Approximate values from a learned model for materials that may not exist (not simulated directly)

ZrPt8Si4 (No. 139) was studied in ML-r2SCAN meta-GGA, where its interband ε2 (3 eV) equals 16.